At the ML-r2SCAN+rVV10 level, Y8As3NTe4 in No. 166 shows a resistivity times mean free path along worst axis of 44.8 ×10⁻¹⁶ Ω m².